Compound  Space group  System  Method  Result
Ca2MgCdP2ClF  P4/nmm, no. 129  -  ML-r²SCAN  mean polar LO phonon energy 33.1 meV
RbAlBr4(001) surface  Pnma, no. 62  -  ML-r²SCAN+rVV10  occupied surface-state energy relative to the VBM 0.197 eV
LaNi4Pt  Cmmm, no. 65  -  ML-r²SCAN  Im ε_inter at ħω = 5 eV 7.37
Ba4Zn4Al  P42/n, no. 86  -  ML-r²SCAN  Fermi-level density of states g(EF) in the presence of SOC 0.73 per eV per atom
Cs4Cr2PSe5S3  C2/m, no. 12  for T = 300 K  ML-r²SCAN+rVV10  median phonon mean free path for heat conduction 11.4 nm
CrPSeS3  C2/m, no. 12  -  ML-r²SCAN+rVV10 and PBEsol+U  high-frequency polarizability α∞ 22.7 Å³ per formula unit
SrYFeTiO6  P-1, no. 2  for T = 300 K  ML-r²SCAN+U  percent 4-phonon contribution to τ⁻¹ of heat-carrying phonons 9.9
Sr8SbP3Br4  R-3m  -  ML-r²SCAN+rVV10 shifted to the HSE06 gap  RI at 589 nm (polarization ⊥ c) 2.67
GaSr4Ag2  P42/mnm, no. 136  -  ML-r²SCAN  energy of the lowest plasmon mode 8.5 eV
GeB2O5  P1, no. 1  -  ML-r²SCAN  hole eff. mass (c direction) 4.3 m₀
magnesium disulfate (MgS2O7)  P-1, no. 2  (01-1) surface  ML-r²SCAN  isotropic surface stress f (tensile positive) 0.44 N/m
Mn4Fe5  P4/nmm, no. 129  -  ML-r²SCAN  Im ε_inter at ħω = 2 eV 25.9